{"formula": "magnesium tantalum nitride (MgTa2N3)", "sg": "P6_3/mcm", "xc": "ML-r2SCANh", "static permittivity": 20}
{"formula": "sodium copper titanium selenide (NaCu3TiSe4)", "sg": "P-43m", "xc": "ML-r2SCAN and r2SCAN+rVV10", "static permittivity": 8}
{"formula": "francium sodium rhodium oxide (FrNaRhO3)", "sg": "Cmcm", "xc": "ML-HSE06 hybrid DFT", "static permittivity": 11}
{"formula": "Lu2ZnAl4HfO12", "sg": "Pm", "xc": "ML-HSE06 hybrid DFT", "static permittivity": 17}
{"formula": "Ba2CaNi3PtO11", "sg": "Pccm", "xc": "ML-r2SCAN+U, with HSE06's ε∞", "static permittivity": 15}
{"formula": "silver mercury aluminum telluride (AgHgAlTe3)", "sg": "Cm", "xc": "ML-HSEsol", "static permittivity": 12}
{"formula": "Mg2Mn(TeO4)2", "sg": "P21/c", "xc": "ML-r2SCAN+U and HSE06", "static permittivity": 9}
{"formula": "Tm2O2(O2)", "sg": "C2/m", "xc": "ML-r2SCAN meta-GGA", "static permittivity": 11}
{"formula": "C8H8ClNO2", "sg": "P2_1", "xc": "ML-r2SCAN meta-GGA", "static permittivity": 4.0}
{"formula": "Sr5Y4TeO14", "sg": "P4/mnc", "xc": "ML-r2SCAN meta-GGA", "static permittivity": 21}
{"formula": "lutetium zinc oxide (Lu2ZnO4)", "sg": "Cmce", "xc": "ML-r2SCAN meta-GGA", "static permittivity": 19}
{"formula": "K4Mo3O7(O2)4·2H2O", "sg": "P-1", "xc": "ML-r2SCANh", "static permittivity": 7}
{"formula": "Ce3MnAlS7", "sg": "P63", "xc": "ML-r2SCAN and HSE06", "static permittivity": 17}
{"formula": "double perovskite Sr2FeSbO6", "sg": "P2_1/c", "xc": "ML-r2SCAN+U and HSE06", "static permittivity": 21}
{"formula": "BiPdSbO6", "sg": "P312", "xc": "ML-r2SCAN meta-GGA", "static permittivity": 24}
{"formula": "silver magnesium gallium selenide (AgMg2GaSe4)", "sg": "Cm", "xc": "ML-r2SCAN and r2SCAN+rVV10", "static permittivity": 9}
{"formula": "La2CoO2Se2", "sg": "I4/mmm", "xc": "ML-r2SCAN+U and HSE06", "static permittivity": 23}
{"formula": "Sn3WO6", "sg": "R3", "xc": "ML-HSE06 hybrid DFT", "static permittivity": 23}
{"formula": "BiCrTiO6", "sg": "P42nm", "xc": "ML-r2SCAN+U and HSE06", "static permittivity": 24}
{"formula": "aluminum chromium fluoride (AlCrF6)", "sg": "R-3", "xc": "ML-r2SCAN+U and HSE06", "static permittivity": 5.0}
{"formula": "RbLiSeO4", "sg": "P6_3", "xc": "ML-r2SCAN meta-GGA", "static permittivity": 5.6}
{"formula": "indium tin sulfide (In2SnS4)", "sg": "Fd-3m", "xc": "ML-r2SCAN meta-GGA", "static permittivity": 22}
{"formula": "Li2CdGeTe4", "sg": "P1", "xc": "ML-r2SCANh", "static permittivity": 9}
{"formula": "PuTiO3Cl", "sg": "C2/m", "xc": "ML-r2SCAN meta-GGA", "static permittivity": 22}
{"formula": "lead oxide (Pb2O3)", "sg": "C2/m", "xc": "ML-r2SCAN and r2SCAN+rVV10", "static permittivity": 24}
{"formula": "calcium lanthanum oxide (Ca3La4O9)", "sg": "Cc", "xc": "ML-HSE06 hybrid DFT", "static permittivity": 29}
{"formula": "zinc palladium oxide (ZnPdO2)", "sg": "P-1", "xc": "ML-r2SCAN and HSE06", "static permittivity": 10}
{"formula": "calcium vanadium oxide (Ca5V4O15)", "sg": "P-3m1", "xc": "ML-HSE06 hybrid DFT", "static permittivity": 33}
{"formula": "strontium manganese nitride (Sr3MnN3)", "sg": "Cmcm", "xc": "ML-r2SCAN meta-GGA", "static permittivity": 18}
{"formula": "C10H24ClGaN2O2", "sg": "P-1", "xc": "ML-r2SCAN+U", "static permittivity": 3.9}
{"formula": "Ca5OS4", "sg": "I4", "xc": "ML-r2SCAN and r2SCAN+rVV10", "static permittivity": 12}
{"formula": "Na-Tl-Sn compound Na5TlSn3", "sg": "P2_1/c", "xc": "ML-r2SCAN meta-GGA", "static permittivity": 26}